Surrogate-model predictions

Within ML-estimated r2SCAN+rVV10, Pmmm KAuO2(010) on Fmmm Rb2P3(111) is found to have a work of separation of 0.31 J m-2.